Learned estimates of DFT results for real and hypothetical materials:

| Crystal | Symmetry | Functional | Result |
|---|---|---|---|
| Au$_{4}$H$_{4}$N$_{2}$Sb$_{2}$ | P2$_{1}$/c, No. 14 | ML-r2SCAN+rVV10 | mean atomic volume 16.2 Å^3/atom |
| PrSm$_{3}$In$_{7}$Ge$_{6}$ | P-1, No. 2 | ML-DFT (r2SCAN) | max. plasma freq. 3.58 eV |
| Hf$_{2}$V$_{3}$Pt | R-3m, No. 166 | ML-DFT (r2SCAN) | energy width of the spin-wave spectrum 180 meV |
| Ta$_{3}$V$_{2}$CuO$_{13}$ | I4$_{1}$22, No. 98 | ML-r2SCAN+U | elastic tensor component C$_{12}$ 108 GPa |